Estimates from a network trained on simulations:

1. Be4 Se5 Zn1 [I4̄, tetragonal]: ML-DFT (r2SCAN) modulus of rigidity (G) 50 GPa
2. Cr3Fe6As9Au20 [C222]: ML-DFT (PBEsol) bulk modulus B 129 GPa